# Approximate values from a learned model for known or invented materials

6H SiC(0001)A on I-42m Cu2CdSnTe4(103) / ML-r2SCAN+rVV10 with HSE06 band edges / barrier height for holes going from SiC to Cu₂CdSnTe₄: -1.3 eV
cubic AlAs(100)/rhombohedral MgTiO₃(101̄4) junction / ML-r2SCAN+rVV10 with HSE06 band edges / barrier height for holes going from AlAs to MgTiO₃: 3.9 eV
hexagonal BaNiO₃(101̄0)/tetragonal Bi₂O₂Se(103) junction / ML-r2SCAN+rVV10 with HSE06 band edges / barrier height for holes going from BaNiO₃ to Bi₂O₂Se: -1.6 eV
orthorhombic AlInN₂(100) [wurtzite (11-20)]/hexagonal MoTe₂(0001) junction, coincidence cell 2 / ML-r2SCAN+rVV10 with HSE06 band edges / barrier height for holes going from AlInN₂ to MoTe₂: -0.5 eV
cubic CdF₂(110)/cubic SrTiO₃(110) junction, coincidence cell 3 / ML-r2SCAN+rVV10 with HSE06 band edges / barrier height for holes going from CdF₂ to SrTiO₃: -3.1 eV
cubic CsH(100)/cuprite Cu₂O(110) junction / ML-r2SCAN+rVV10 with HSE06 band edges / barrier height for holes going from CsH to Cu₂O: -0.9 eV
PbFCl-type BaHBr(001)/SnSe(100) [Pnma] junction, coincidence cell 2 / ML-r2SCAN+rVV10 with HSE06 band edges / barrier height for holes going from BaHBr to SnSe: -1.7 eV
P42/mbc PdSe(100) on Pnnm RuSb2(101), fit 3 / ML-r2SCAN+rVV10 with HSE06 band edges / barrier height for holes going from PdSe to RuSb₂: -0.5 eV
enargite-type Cu₃PSe₄(010)/hexagonal WS₂(0001) junction, coincidence cell 2 / ML-r2SCAN+rVV10 with HSE06 band edges / barrier height for holes going from Cu₃PSe₄ to WS₂: 0.1 eV
R-3 Y6WO12(10-11) on R-3m MgAl2Se4(0001) / ML-r2SCAN+rVV10 with HSE06 band edges / barrier height for holes going from Y₆WO₁₂ to MgAl₂Se₄: -1.7 eV
rhombohedral Bi₂GeTe₄(0001)/trigonal Ge₂Sb₂Te₅(0001) junction / ML-r2SCAN+rVV10 with HSE06 band edges / barrier height for holes going from Bi₂GeTe₄ to Ge₂Sb₂Te₅: -0.5 eV
defect chalcopyrite ZnAl₂Te₄(001)/rhombohedral CuGaO₂(011̄2) junction / ML-r2SCAN+rVV10 with HSE06 band edges / barrier height for holes going from ZnAl₂Te₄ to CuGaO₂: 1.0 eV